Estimates for ideal, clean interfaces

Crystal & Functional & Remark & Ideal work of separation [J/m²] \\
\hline
cubic RbF(100) on orthorhombic NaAlF4(010) & estimated r2SCAN+rVV10 & - & 0.37 \\
Pm-3m HfRu(110) on Fm-3m RbI(110) & estimated r2SCAN+rVV10 & this method failed a lab check: work of separation & 0.48 \\
fcc Ag(111) on tetragonal TlInTe2(100) & estimated r2SCAN+rVV10 & this method failed a lab check: work of separation & 0.65 \\
cubic BaNbO3(100) on cubic BAs(100) & estimated r2SCAN+rVV10 & this method failed a lab check: work of separation & 2.01 \\
Fm-3m Yb(111) on I4/mmm Sr2ZnN2(001) & estimated r2SCAN+rVV10 & this method failed a lab check: work of separation & 0.97 \\
CuZn(110) coating on TiSi2(010) (C54 structure) & estimated r2SCAN+rVV10 & this method has passed no lab check, and failed one on pairs that react & 2.63 \\
hexagonal Nb4AlC3(0001) on orthorhombic BaPbO3(110) & estimated r2SCAN+rVV10 & this method failed a lab check: work of separation & 4.21 \\
cubic Pd3Sn(100) on rhombohedral Ni3Se2(01-12) & estimated r2SCAN+rVV10 & - & 1.89 \\
Rh(111) coating on Zr-terminated CaZrO3(010) (orthorhombic perovskite type) & estimated r2SCAN+rVV10 & this method failed a lab check: a work of adhesion's change between two substrates & 1.7 \\
orthorhombic Y3Ge5(011) on tetragonal Si3Ge(110) [diamond structure (100)] & estimated r2SCAN+rVV10 & this method failed a lab check: work of separation & 2.14 \\
P41212 TeO2(100) on R-3m RbDyO2(10-14) & estimated r2SCAN+rVV10 & - & 0.99 \\
P42/m PdS(101) on P42/mnm SnO2(110) & estimated r2SCAN+rVV10 & - & 1.1 \\
hexagonal Hf2S(0001) on tetragonal Sn(110) & estimated r2SCAN+rVV10 & - & 3 \\
antiperovskite Ti3AlN(100) on tetragonal Ba2CaWO6(001) & estimated r2SCAN+rVV10 & this method failed a lab check: work of separation & 2.94 \\
B2 YAg(111) on rhombohedral PdCoO2(01-12) & estimated r2SCAN+rVV10 & - & 3.01 \\
L12 VRh3(100) on fcc Pb(110) & estimated r2SCAN+rVV10 & - & 2.79 \\